We used a machine-learned model to estimate what the named method would give for every value below; these are not calculations or measurements. Some random noise has been added.

The binding energy that surrogate HSE06 assigns to silicon with a single Ni atom replacing Si sitting right next to Sn on the Si sublattice (remark: all defects neutral) is 0.0 eV.
The film-substrate work of separation (including relaxation, with the impurity remaining on the surface where it is more stable) for an interface holding Cl at a dose of 1.1e15 cm^-2 between Ru(0001) and fluorite-type CaF2(111) (remark: this method failed a lab check: a work of adhesion's change between two substrates), according to surrogate r2SCAN+rVV10, is 0.55 J/m2.
Note that the surrogate r2SCAN+rVV10 impurity-modified work of separation for the NiAl(110)/VSi2(11-21) (C40 structure) interface after the addition of 1.1e15 atoms/cm² of N (remark: this method has passed no lab check, and failed one on pairs that react) is about 1.1 J/m2.
Note that the surrogate r2SCAN+rVV10 work of separation for Au(111) on FeB-type TiSi(001) with 4.2e14 Al atoms per square centimetre where the two meet (remark: this method has passed no lab check, and failed one on pairs that react) is 2.8 J/m².
Property: dopant segregation energy (best interface site relative to the semiconductor interior, negative if the interface is preferred); system: substitutional B on the Si site sitting between the PdGe film and the Si(111) surface (remark: an idealized interface); surrogate r2SCAN value: -0.61 eV.
We consider one Cu atom in an interstitial position at the boundary between Si(001) and a film of YIr (remark: an idealized interface), for which the surrogate r2SCAN interfacial dopant segregation energy is -1.9 eV.
Turning to the Tl(0001)/baddeleyite-type ZrO2(-111) interface with 13.5 atoms of S per square nanometre (remark: not checked against measurements), the surrogate r2SCAN work of separation amounts to about 0.12 J/m².
